an ML model of a dielectric-dependent hybrid with spin–orbit coupling gives the interface of PbZr0.25Sn0.75O3 with BaTiO3 grown on KTaO3(001) (remark: this method failed a lab check) a conduction band offset E_c(BaTiO3) − E_c(PbZr0.25Sn0.75O3) of -0.47 eV.
ML-r2SCAN meta-GGA predicts that Cu5GaTe4(100) (space group I-42m, No. 121) has a WF of 4.79 eV.
ML-r2SCAN meta-GGA predicts that VCoB2(111) (space group Amm2, No. 38) has a ΔE_F* (r2SCAN) of -1.06 eV.
ML-r2SCAN meta-GGA predicts that KCuHfSe3(010) (space group Cmcm, No. 63) has an ionization potential of 2.03 eV.
ML-HSE06 hybrid DFT predicts that RaHfO3 (space group P63/mmc) (remark: without LO-TO splitting) has an ω_max(Γ) of 758 1/cm.
ML-r2SCAN+rVV10 predicts that K2Sc2Be2Po3Te3 (space group P1, No. 1) (remark: without LO-TO splitting) has an ω_max(Γ) of 481 1/cm.
ML-r2SCAN+rVV10 predicts that the Hf3Ge2(110)/NiSi2(110) interface (remark: this method failed a lab check) has a work of separation of 3.56 J/m^2.
ML-r2SCAN+rVV10 gives Cu13Sn2(001) (space group P-1, No. 2) a WF of 4.60 eV.
ML-r2SCAN meta-GGA predicts that a-SiO2/a-HfO2 (oxide layer: 50% Ce + 50% Po, 10.9×10¹⁴ cations/cm²) (remark: a learned potential made the glass; this method failed a lab check; the HfO2 is largely crystalline) has a V_t shift of -0.709 V.
ML-r2SCAN meta-GGA gives Ca7DyNiSn16BrO33 (space group P3m1, No. 156) (remark: 4f levels left out) a predicted E_g of 1.59 eV.
ML-r2SCAN with HSE06's shift gives amorphous Sb40Bi36Hf15Zr9 oxynitride with 50% N (remark: a learned potential made the glass; this method failed a lab check) a predicted optical band gap (Tauc) of 2.42 eV.
ML-r2SCAN meta-GGA gives Mo5Ru3Al2(110) (space group P4/mmm, No. 123) a surface energy of 2.59 J/m^2.